AlSi on amorphous ZrO2 with 7 O/nm² between them was studied in ML-DFT-r2SCAN (remark: a learned potential made the glass), where its unrelaxed work of separation equals 3.44 J/m².
Within ML-DFT-r2SCAN, silica with an Al3Zn metal gate (remark: a learned potential made the glass) is found to have a unrelaxed work of separation of 0.77 J/m².
zirconia with a crystalline NiAu metal gate, with 4.5 interfacial O atoms per nm² was studied in ML-DFT-r2SCAN (remark: a learned potential made the glass), where its unrelaxed work of separation equals 2.18 J/m².
Within ML-DFT-r2SCAN, alumina with a Pd3Hf metal gate, with 4.5 interfacial O atoms per nm² (remark: a learned potential made the glass) is found to have a unrelaxed work of separation of 3.17 J/m².